Estimates, from a fitted model

For each compound: ML-estimated band gap [eV]; ML-estimated Young's modulus [GPa]; ML-estimated average volume per atom [Å³]; ML-estimated high-frequency dielectric constant; ML-estimated linear expansion coefficient [10⁻⁶ K⁻¹]
Bi2Te2S0.7Se0.3: 0.29, 48, 31, 25, 16
Cu4Sn6.65Bi0.35S16: 0.95, 64, 21, 9, 12
F6Rb2Ti: 5.92, 36, 16.4, 2.1, 27
BaCd2N2: 0.96, 120, 17.6, 9, 12
Ba3Pr0.06Lu1.94O5H2: 3.58, 110, 16.5, 4.2, 12
Bi2Se0.7S2.3: 0.92, 49, 26, 15, 15
MgC0.8Ti0.2O3: 4.16, 160, 9.8, 3.0, 11
Cd0.97Zn0.03S: 2.45, 49, 25, 5.2, 3.8
Gd2Tl4S5: 1.92, 48, 27, 7.8, 14
Ca5Sb4O15: 4.57, 220, 12.4, 3.6, 10
HgRb2GeTe4: 1.07, 21, 35, 7.1, 32
Mg0.1Ga0.9N: 3.42, 260, 11.6, 4.9, 4.3
La1.92Nd0.08O3: 5.37, 120, 17.4, 4.1, 12
Ca3BO3P: 3.20, 110, 16.4, 4.5, 12
cubic SnTe0.9O0.1 (Fm-3m, cubic): 0.25, 60, 31, 42, 19
hexagonal Zn0.94Ir0.06S (P63mc, hexagonal): 3.17, 80, 19.7, 5.4, 6.6
Ag2SrGeSe4: 1.38, 40, 25, 7.3, 15
tetragonal MgLi3H5 (I4/mcm, tetragonal): 4.96, 71, 9.4, 3.4, 24
Ti4LiBa2NdO12: 3.37, 200, 12.2, 5.1, 11
CrGdTe3: 0.06, 66, 27, 15, 13
Pr3Ge2ClS8: 2.63, 64, 24, 6.0, 12
Ho2SiSe5: 1.77, 72, 24, 7.5, 11
CsSrS4P: 3.92, 28, 28, 4.0, 22
tetragonal BaLi1.99Cu0.01SnS4 (I-42m, tetragonal): 3.01, 50, 23, 4.6, 14
AuNaSe4O14: 2.71, 34, 14.8, 3.3, 22
cubic Cs2K0.4Rb0.6BiCl6 (Fm-3m, cubic): 3.30, 21, 35, 3.0, 32
Bi2O2.7Pt0.3: 2.01, 70, 17.2, 6.9, 14
Rb2Mg2(SeO4)3: 5.07, 62, 15.1, 2.6, 20
Sr0.94Mn0.9Te1.1O6: 2.33, 130, 13.4, 3.8, 8
Nb2K2BaSe11: 1.54, 28, 29, 6.5, 24
La5Cu6O4S3.5N3.5: 1.78, 140, 15.3, 7.2, 13
AsF3: 6.23, 17, 16.5, 2.3, 36